Surrogate-model predictions

α-quartz SiO2 [P3221], substitutional Y on the Si site in the first coordination shell of B on the Si sublattice by surrogate HSE06 (remark: shallow levels aren't counted) => thermodynamic charge transition level (0/-1) from the valence band 2.24 eV
Hf0.5Zr0.5O2 in hafnia's polar orthorhombic form, with Hf and Zr in alternate (001) planes, Sc_Zr-Te_O complex by ML-HSE06 => binding energy for all-neutral constituents 1.65 eV
wurtzite GaN, Hf in place of one Ga atom paired with substitutional Ti on the Ga sublattice by ML-estimated HSE06 (remark: shallow levels aren't counted) => distance of the +2/+1 level below the conduction band 0.88 eV
zinc-blende InP, Ga on P's site next to Ge on In's site by estimated HSE06 (remark: shallow levels aren't counted) => transition level below conduction band (0/-1) 0.52 eV
wurtzite ZnO, In at a site normally held by Zn directly beside the P-on-Zn substitution by ML-HSE06 => binding energy (attraction positive) for In_Zn(+1) + P_Zn(+1) → In_Zn–P_Zn(+2) -0.25 eV
hexagonal La2O3, potassium on the lanthanum site beside cadmium at a lanthanum site by estimated HSE06 (remark: shallow levels aren't counted) => ε(-1/-3) above the valence band maximum 1.48 eV
diamond cubic Si [Fd-3m], pair made of substitutional silver and vanadium at an interstitial site by surrogate HSE06 => association energy (neutral defects, positive = bound) 2.04 eV
α-Al2O3 [R-3c], nearest-neighbor pair of a N_i interstitial and a phosphorus atom occupying an aluminum site by ML-predicted HSE06 (remark: shallow levels aren't counted) => E(+4/+3) − E_VBM 0.68 eV